Estimated by a model fitted to DFT

When P42/mnm MoO2(001) on Fm-3m HoTe(100) is calculated with surrogate r²SCAN+rVV10, the work per unit area to separate the interface into two free surfaces is 1.73 J m-2. We ran surrogate r²SCAN+rVV10 on Pd4Se(100) covered by Nb2AlC(0001) and found that its work per unit area to separate the interface into two free surfaces is 5.03 J m-2. When W(110) on C49-type TiSi2(001) is calculated with surrogate r²SCAN+rVV10 (remark: this method has passed no lab check, and failed one on pairs that react), the reversible work per unit area to separate the interface into two free surfaces is 4.26 J m-2. When SrPd2(100) covered by MnPt(001) is calculated with surrogate r²SCAN+rVV10, the work per unit area to separate the interface into two free surfaces is 3.13 J m-2. We ran surrogate r²SCAN+rVV10 on CdCN2(01-12) covered by Zr2Se(100) (remark: this method failed a lab check: work of separation) and found that its work per unit area to separate the interface into two free surfaces is 1.01 J m-2. When V3B4(110) covered by ThSe(100) is calculated with surrogate r²SCAN+rVV10, the work per unit area to separate the interface into two free surfaces is 2.62 J m-2. When RbI(110) covered by NbO(110) is calculated with surrogate r²SCAN+rVV10 (remark: this method failed a lab check: work of separation), the work per unit area to separate the interface into two free surfaces is 0.54 J m-2. We ran surrogate r²SCAN+rVV10 on Pb(100) covered by MgCu2(110) and found that its work per unit area to separate the interface into two free surfaces is 1.9 J m-2. We ran surrogate r²SCAN+rVV10 on Ru7B3(0001) covered by NbTe2(20-1) and found that its work per unit area to separate the interface into two free surfaces is 2.51 J m-2. When LuIr2(110) covered by TaB2(10-11) is calculated with surrogate r²SCAN+rVV10, the work per unit area to separate the interface into two free surfaces is 3.99 J m-2. When ZnSnSb2(100) covered by NaF(100) is calculated with surrogate r²SCAN+rVV10, the work per unit area to separate the interface into two free surfaces is 0.19 J m-2. When P63/mmc PtSb(10-10) on P-6m2 MoC(10-10) is calculated with surrogate r²SCAN+rVV10, the work per unit area to separate the interface into two free surfaces is 1.94 J m-2.